Surrogate-model predictions

{"compound": "4H-SiC", "system": "N_Si-P_Si complex", "method": "estimated HSE06", "energy released by the reaction N_Si(-1) + P_Si(+1) → N_Si–P_Si(0) [eV]": 0.99}
{"compound": "sphalerite (ZnS)", "system": "nearest-neighbour pair of one Ag atom in place of a host Zn atom and substitutional In on the Zn site", "method": "estimated HSE06", "binding energy (positive if they attract) (between neutral defects) [eV]": 3.05}
{"compound": "diamond", "system": "nearest-neighbour pair of interstitial O and In on the C sublattice", "method": "ML-estimated HSE06", "binding energy of the neutral pair [eV]": 1.83}
{"compound": "hexagonal BN", "system": "nearest-neighbor pair of a rhenium atom occupying a boron site and a Ge_B substitution", "method": "ML-estimated HSE06", "binding energy of the neutral pair [eV]": 1.67}
{"compound": "Al2O3", "space_group": "C2/m", "system": "vacancy-mediated As diffusion, θ-phase, on O's site, paired with a vacancy of O, charge -1", "method": "ML-estimated HSE06", "long-range migration barrier [eV]": 4.29}
{"compound": "GaN", "space_group": "P63mc", "system": "interstitial I in charge state -1, wurtzite", "method": "ML-HSE06", "rate-limiting migration barrier [eV]": 1.33}
{"compound": "germanium", "system": "substitutional F on the Ge sublattice diffusing with a Ge vacancy [-1]", "method": "ML-HSE06", "diffusion barrier [eV]": 1.32}
{"compound": "tetragonal rutile SnO2", "system": "Li interstitial beside a vacant Sn site", "method": "surrogate HSE06", "binding energy for v_Sn(0) + Li_i(+1) → v_Sn–Li_i(+1) [eV]": 1.28}
{"compound": "beta-Si3N4", "system": "Sn at a Si site paired with a V_Si vacancy", "method": "ML-predicted HSE06", "binding energy (positive if they attract) (Sn_Si(0) + v_Si(0) + h⁺ → Sn_Si–v_Si(+1)) [eV]": 1.29}
{"compound": "bulk 2H-WSe2", "system": "C at a site normally held by W as a nearest neighbour of substitutional Mo on the W site", "method": "ML-estimated HSE06", "remark": "shallow levels aren't counted", "-1/-2 thermodynamic level (from VBM) [eV]": 1.08}
{"compound": "rutile GeO2", "space_group": "P42/mnm", "system": "nearest-neighbor pair of substitutional Y on the Ge sublattice and As substituting for Ge", "method": "ML-estimated HSE06", "fixed-charge binding energy for As_Ge(+1) + Y_Ge(-1) → As_Ge–Y_Ge(0) [eV]": 0.64}
{"compound": "BeO", "space_group": "P63mc", "system": "P(i) in charge state -1, wurtzite", "method": "ML-predicted r2SCAN", "migration barrier [eV]": 1.29}
{"compound": "cubic Y2O3", "space_group": "Ia-3", "system": "Ag_Y-C_i pair", "method": "estimated HSE06", "complex binding energy for total charge +2 [eV]": 3.76}
{"compound": "polar orthorhombic HfO2", "system": "first-neighbour pair formed by an extra O atom between lattice sites and one Al atom in place of a host Hf atom", "method": "ML-estimated HSE06", "remark": "shallow levels aren't counted", "transition level above valence band (-1/-3) [eV]": 2.59}
{"compound": "cubic In2O3", "system": "vanadium in an interstitial position paired with carbon incorporated on the oxygen sublattice", "method": "ML-estimated HSE06", "remark": "shallow levels aren't counted", "transition level above valence band (+6/+5) [eV]": 1.16}
{"compound": "anatase TiO2", "system": "complex of interstitial Fe and P substituting for O at nearest-neighbour separation", "method": "ML-estimated HSE06", "remark": "shallow levels aren't counted", "distance of the +7/+6 level below the conduction band [eV]": 1.64}
{"compound": "cubic Sc2O3", "space_group": "Ia-3", "system": "C_O-Be_i complex", "method": "ML-predicted HSE06", "remark": "shallow levels aren't counted", "(+8/+6) level measured from the valence band maximum [eV]": 1.79}
{"compound": "cubic ZnSe", "system": "lithium atom occupying a zinc site paired with strontium in place of one zinc atom", "method": "ML-estimated HSE06", "remark": "shallow levels aren't counted", "energy of the 0/-1 transition above the valence band top [eV]": 0.11}
{"compound": "La2O3", "system": "Ta interstitial in the +5 charge state, hexagonal", "method": "ML-r2SCAN", "migration enthalpy [eV]": 1.94}
{"compound": "GaSb", "space_group": "F-43m", "system": "-1 state of mobile interstitial Br, zinc-blende", "method": "ML-predicted HSE06", "rate-limiting migration barrier [eV]": 0.94}
{"compound": "β-Ga2O3", "system": "Mo atom occupying a Ga site next to an O_i interstitial", "method": "estimated HSE06", "binding energy, neutral complex from neutral partners [eV]": 1.49}
{"compound": "monoclinic ZrO2", "system": "complex of Fe at an interstitial site and one W atom in place of a host Zr atom at nearest-neighbour separation", "method": "surrogate HSE06", "binding energy for E_F pinned at mid-gap [eV]": -0.17}
{"compound": "SnO", "space_group": "P4/nmm", "system": "As migration by the vacancy mechanism, tetragonal, on O's site, paired with a vacancy of O, charge -1", "method": "ML-predicted r2SCAN", "migration barrier [eV]": 2.22}
{"compound": "zinc-blende InP", "system": "first-neighbour pair formed by K at an interstitial site and the S_P substitutional defect", "method": "surrogate HSE06", "remark": "shallow levels aren't counted", "transition level above valence band (+2/0) [eV]": 1.33}